Estimated by a model fitted to DFT

At the surrogate r²SCAN+rVV10 level, trigonal Nd2O2Se(0001) with a hexagonal Ti5Si3(10-10) overlayer (remark: this method failed a lab check: work of separation) shows a work of separation of 2.1 J/m^2. According to surrogate r²SCAN+rVV10, trigonal CaZn2As2(10-11) with a hexagonal Zn(0001) overlayer (remark: this method failed a lab check: work of separation) has a work of separation of 0.7 J/m^2. At the surrogate r²SCAN+rVV10 level, P63/mmc NiAs(10-11) on Pnma FeB(001) shows a work of separation of 2.8 J/m^2. According to surrogate r²SCAN+rVV10, cubic PbS(100) with a rock-salt HgPo(100) overlayer (remark: this method failed a lab check: work of separation) has a work of separation of 0.7 J/m^2. At the surrogate r²SCAN+rVV10 level, P4/mmm TiAl(001) on Fm-3m NdTe(100) shows a work of separation of 2.3 J/m^2.